Neural-network predictions for real and hypothetical materials (not simulated directly).

crystal; space group; theory; shear modulus [GPa]
Ti4SnC2Te; P-6m2; ML-r²SCAN; 94
rhombohedral PrAl6TlC3S5; R-3m, No. 166; ML-r²SCAN+rVV10; 37
rhombohedral Ti8Zn5Fe15Co12; R-3m, No. 166; ML-r²SCAN; 76
cubic TiGeO4; Ia-3d, No. 230; ML-GGA-PBEsol; 30
trigonal MgHfN2; P3m1, No. 156; ML-r²SCAN; 87
orthorhombic Mg3In6CoSiTe16; Fmm2, No. 42; ML-r²SCAN; 12
AsO2F; Cc; ML-r²SCAN; 58
tetragonal Cu4Fe5; I4/mmm, No. 139; ML-r²SCAN; 55
tetragonal NiRhPtAl; I-4m2, No. 119; ML-r²SCAN; 89
monoclinic Ba4Zr3Ti3O16; C2, No. 5; ML-r²SCAN; 85
cubic ScPdRh2B; Pm-3n, No. 223; ML-r²SCAN; 83
cubic Al3In2Ga3O12; Ia-3, No. 206; ML-r²SCAN; 95